Estimated by a model fitted to DFT

Mo2GaC(0001) [P63/mmc]/Pd3Te2(110) [Cmcm]
functional: estimated r²SCAN+rVV10
ideal work of separation (W_sep): 3.6 J/m2